Learned estimates of DFT results for materials that may not exist

We ran ML-r²SCAN on Eu3ZrP4O16 [Cm] and found that its estimated electronic band gap is 0.0 eV. When a (0001) slab of V4Ti3C5 [P-6m2] is calculated with ML-r²SCAN, the γ_surf is 2.5 J/m^2. We ran ML-r2SCAN+rVV10 with HSE06 band edges on I4/mcm SrS2(100) on P63mc ZnO(10-10), fit 2 and found that its valence band offset E_v(SrS2) − E_v(ZnO) is 2.1 eV. When ZrH2As2O6 [Cc] is calculated with ML-HSE06, the estimated electronic band gap is 5.5 eV. When a (110) slab of PtAgO3 [Fd-3m] is calculated with ML-r²SCAN, the γ_surf is 1.2 J/m^2. We ran ML-r2SCAN+rVV10 with HSE06 band edges on trigonal SiO2 (01-11) deposited on PrBr3 (11-20) (remark: 4f levels left out) and found that its valence band offset E_v(SiO2) − E_v(PrBr3) is -1.6 eV. We ran ML-r²SCAN on CdMg2SeS2 [P-31m] (temperature: 300) and found that its Tr(κ_L)/3 of the isotopically pure material at 300 K (BTE, r2SCAN functional) is 2.6 W m-1 K-1. We ran ML-r²SCAN on LuY9Ce2S18 [P-1] (at 300 K) and found that its lattice contribution to thermal conductivity in the isotopically pure limit is 2.7 W m-1 K-1. We ran ML-r²SCAN on ZnIr5Y6 [Immm] and found that its Drude plasma energy ħΩ_p is 3.9 eV. When SnFe2Sc6As3 [Pmm2] is calculated with ML-r2SCAN+rVV10, the Drude plasma energy ħΩ_p is 1.9 eV. We ran ML-r²SCAN on Rh2Sb deposited on α-Ga2O3 (0001) and found that its energy per unit interface area is 1.5 J/m^2. When Co3Au/a-SiO2 is calculated with ML-r²SCAN (remark: a learned potential made the glass), the unrelaxed interfacial separation energy per unit area is 0.3 J/m^2.